Estimates, from a fitted model

For each compound: ML-estimated Debye temperature Θ_D [K]; ML-estimated thermal conductivity κ [W/mK]; ML-estimated linear thermal expansion coefficient [×10⁻⁶ K⁻¹]; ML-estimated formation enthalpy [eV/atom]
Al$_2$Au$_{0.2}$Pt$_{0.8}$, 310 62 10 -0.77
Nb$_{0.98}$Fe$_{0.02}$, 274 39 7.6 -0.02
MnErB$_4$O$_5$, 558 4.6 7.9 -2.40
Nd$_2$Fe$_{15.05}$Cr$_{1.95}$, 341 11 11 0.02
PrAl8Si0.67P4.33, 410 10 11 -0.54
InGe, 196 17 15 0.03
SmGeTe$_3$, 178 0.77 13 -0.87
NiSbTe, 256 25 13 -0.28